Output of a DFT surrogate for materials that may not exist:

amorphous germanium-antimony-tellurium (41 at.% Ge, 18 at.% Sb and 41 at.% Te) | an ML model of a learned potential | density: 5.6 g/cm³
amorphous Al58Ba42 oxynitride with 17% N | ML-r2SCAN with HSE06's shift (remark: a learned potential made the glass; this method failed a lab check) | predicted Tauc gap: 3.9 eV
ordered Ca3In3.5Ga1.5P7 in Fddd, #70, interstitial Ga diffusion, ion charge: 3, path: the easiest | ML-r2SCAN on a learned potential's paths | migration barrier: 0.8 eV
single-layer WSe2/a-Ge0.6Al0.4O1.1N0.47 interface | ML-r2SCAN with hybrid band edges (remark: a learned potential made the glass; this method failed a lab check) | electron barrier: 0.1 eV
Au(111)/MgTiO3(10−14) interface | ML-r2SCAN+rVV10 (remark: this method failed a lab check) | work of separation: 0.7 J/m²
Mg4As7PO24 in P21/m, #11 | ML-r2SCAN meta-GGA (remark: without LO-TO splitting) | highest zone-center phonon: 1088 cm⁻¹
monolayer GeS on 1T-TaSe2 | ML-r2SCAN+rVV10 with HSE06 band edges (remark: this method failed a lab check) | electron barrier: 1.8 eV
LiNbO2F2 in Pc, #7 | ML-r2SCAN meta-GGA | electron effective mass: 2.3 electron masses
amorphous (In0.67Bi0.33)2O3 | ML-r2SCAN+rVV10 (remark: a learned potential made the glass) | density: 7.5 g/cm³
La2Pd3Cu in P3m1, #156 | ML-r2SCAN meta-GGA | formation energy: -0.7 eV per atom
amorphous silicon-tellurium-sulfur (34 at.% Si, 36 at.% Te and 30 at.% S) | ML-r2SCAN+rVV10 (remark: a learned potential made the glass) | density: 3.3 g/cm³
Cu(111)/YF3(010) interface | ML-r2SCAN+rVV10 with HSE06 band edges | electron barrier: 4.0 eV